Crystal	Symmetry	System	Method	Result
NiRhGe	P4/nmm	-	ML-r2SCAN	Debye characteristic temperature from the first moment of the phonon spectrum 347 K
Al2In9GaP12	P21	neutral phosphorus vacancy (V_P), P-rich regime	ML-r2SCAN	ΔM_tot 1.0 μ_B
SrIn2Te2Se2	P-3	at 300 K	ML-r2SCAN+rVV10	coherences' conductivity κC as a percentage of total lattice thermal conductivity 9
Ba4LiAlSn12	Pnma	-	ML-r2SCAN	reflectivity for light of wavelength 450 nm 58 %